Estimates, from a fitted model

Columns: ML-estimated electrical resistivity [μΩ cm]; ML-estimated linear thermal expansion coefficient [ppm/K]; ML-estimated bulk modulus [GPa]
HoMgZn 46, 16, 55
La0.95Ce0.05VSb3 100, 14, 81
Ta5.49Ni3.51P4 130, 9, 233
Sb2Pt3 58, 11, 152
Ru0.04Fe0.96As 800, 15, 121
Al4N3 38, 7.8, 183
LaCrAs3 [Pbcm] 150, 14, 98
CeSi3 50, 12, 93
LiGa0.28Zn0.72 15, 29, 43.2
CeAl3Rh 78, 12, 97
LiCoGe3 59, 16, 84
V2PtSe5 380, 16, 48.6
NaB4Cu 26, 12, 115
Ba5Cu2 100, 24, 11.6
SrZnSn 80, 18, 42.4
HfTa2 51, 5.7, 147
tetragonal SrIr2Pb [I4/mmm, #139] 100, 11, 97
Ti2VO 76, 10, 183
TaTe5Pt 49, 14, 42.3
Ta3Al 90, 7.1, 202
Sr2Zn3Cu9As7 73, 19, 75
ScNiGa4Ge2 36, 14, 89
Ba6HfCoRh6Pb3 140, 13, 58
SbMo3 54, 7.4, 213
Os0.77Pt0.23 18, 5.3, 359
Mg2Mo3C 90, 8, 161
FeNiN 120, 13, 191
Sr0.94Sc0.06Tl2Pd 41, 21, 51
Pr2Ho3Co10B10C3 56, 7.6, 176
HoNi2Se2C 100, 11, 102
Dy4CdRh [F-43m] 120, 12, 67
Ce3Sn13Ru4 140, 14, 93